crystal	space group	system	functional	surface energy [J/m2]
MgCuBi	F-43m	(110) facet	ML-r2SCAN	0.7
La₃Ru₃Zn	P2₁/m	(10-1) facet	ML-r2SCAN	0.8
Y₅Zn₉InPd₇	I-42m	(100) facet	ML-r2SCAN	1.2
Bi2MgS4	C2/m	(110) surface	ML-r2SCAN	0.3